Estimated by a model fitted to DFT

| crystal | method | separation work [J/m^2] |
|---|---|---|
| film of Co2FeAl(100) (Fm-3m) on Cr5B3(001) (I4/mcm) | ML-estimated r2SCAN+rVV10 | 5.88 |